# Estimates from a network trained on simulations for possibly hypothetical materials

When Y2La3Hg3 (space group R3m) is calculated with ML-r²SCAN, the room-temperature resistivity is 129 uOhm cm.

When an a-Ti0.9Zr0.1O2 gate dielectric on 4H-SiC is calculated with ML-r²SCAN with hybrid band edges (remark: a learned potential made the glass; this method failed a lab check), the conduction band discontinuity (Ti0.9Zr0.1O2 minus 4H-SiC) is -0.4 eV.